Estimated by a model fitted to DFT

We ran ML-HSE06 on Zn occupying one Si site adjacent to one Mo atom in place of a host Si atom in zircon, ZrSiO4 (remark: shallow levels aren't counted) and found that its depth of the -1/-2 level below the CBM is 1.96 eV.

When the Ba-on-Hf substitution and La at a site normally held by Hf side by side in monoclinic HfO2 is calculated with ML-HSE06 (remark: shallow levels aren't counted), the ε(-1/-3) measured down from the conduction band edge is 3.83 eV.

When the nearest-neighbour configuration of N on the O sublattice and Te substituting for O in β-Ga2O3 is calculated with ML-predicted HSE06 (remark: shallow levels aren't counted), the E_C − ε(+2/+1) is 2.68 eV.

When a phosphorus atom occupying a carbon site next to substitutional scandium on the carbon sublattice in 4H-SiC [P63mc] is calculated with ML-estimated HSE06 (remark: shallow levels aren't counted), the transition level below conduction band (+2/+1) is 2.25 eV.

We ran ML-predicted HSE06 on Cl substituting for Si and the Pt_Si substitutional defect on neighbouring sites in Si-I (remark: shallow levels aren't counted) and found that its +1/0 transition level relative to the CBM (downward) is 0.3 eV.

We ran ML-estimated HSE06 on Be on Si's site next to Mg on Si's site in α-quartz SiO2 (remark: shallow levels aren't counted) and found that its E_C − ε(-3/-4) is 2.76 eV.

When Zr substituting for Sc paired with substitutional Ca on the Sc site at nearest-neighbour distance in cubic Sc2O3 [Ia-3] is calculated with ML-predicted HSE06 (remark: shallow levels aren't counted), the ε(0/-2) measured down from the conduction band edge is 0.27 eV.

We ran surrogate HSE06 on the S_C-Sc_C pair in diamond (remark: shallow levels aren't counted) and found that its transition level below conduction band (+1/0) is 1.34 eV.